Rough figures, taken from calculations and perturbed at random.

For the activation energy of diffusion for V_Pt-mediated Ni_Pt diffusion in Pt (Fm-3m, fcc), the approximate r2SCAN value is about 1.76 eV.
With exchange and correlation described by approximate r2SCAN, the activation energy of diffusion for Co migration by the vacancy mechanism in Ta (Im-3m, bcc, on Ta's site, paired with a vacancy of Ta) is 4.1 eV.
Within the approximate r2SCAN approximation, the activation energy of diffusion for V_Pt-mediated Cr_Pt diffusion in Pt (Fm-3m, fcc) (remark: In r2SCAN the guest polarises the host, so that the supercell has 14 Bohr magnetons at the lowest form, and 8 at the saddle) takes the value about 1.43 eV.
The approximate r2SCAN value of the activation energy of diffusion for V_Ru-mediated Mn_Ru diffusion in Ru (P6_3/mmc, hcp) is 4.57 eV.
The activation energy of diffusion obtained with approximate r2SCAN for V_Ru-mediated Ti_Ru diffusion in Ru (P6_3/mmc, hcp) is about 5.32 eV.
Note that the approximate r2SCAN activation energy of diffusion for In migration by the vacancy mechanism in Rh (Fm-3m, fcc, on Rh's site, paired with a vacancy of Rh) is about 3.29 eV.
Here the activation energy of diffusion for V_Cu-mediated Mn_Cu diffusion in Cu (Fm-3m, fcc) is given by approximate r2SCAN as about 1.50 eV.
Approximate r2SCAN predicts the activation energy of diffusion for V_Co-mediated In_Co diffusion in Co (P6_3/mmc, hcp) to be 2.0 eV.
We report the approximate r2SCAN activation energy of diffusion for V_Nb-mediated Si_Nb diffusion in Nb (Im-3m, bcc) as 3.15 eV.
The approximate r2SCAN number for the activation energy of diffusion of V_Ag-mediated Si_Ag diffusion in Ag (Fm-3m, fcc) is about 1.41 eV.
The value we adopt for the approximate r2SCAN activation energy of diffusion of V_Ag-mediated Ru_Ag diffusion in Ag (Fm-3m, fcc) is about 2.0 eV.
The approximate r2SCAN number for the activation energy of diffusion of V_Mo-mediated Sn_Mo diffusion in Mo (Im-3m, bcc) is 4.26 eV.
The approximate r2SCAN result for the activation energy of diffusion of V_Ru-mediated Nb_Ru diffusion in Ru (P6_3/mmc, hcp) is about 5.45 eV.
The activation energy of diffusion for V_Ir-mediated Ta_Ir diffusion in Ir (Fm-3m, fcc), according to approximate r2SCAN, is 4.1 eV.
In approximate r2SCAN, the activation energy of diffusion associated with W migration by the vacancy mechanism in Ni (Fm-3m, fcc, on Ni's site, paired with a vacancy of Ni) is 3.4 eV.
Within the approximate r2SCAN approximation, the activation energy of diffusion for V_Ru-mediated Cu_Ru diffusion in Ru (P6_3/mmc, hcp) takes the value about 5.36 eV.
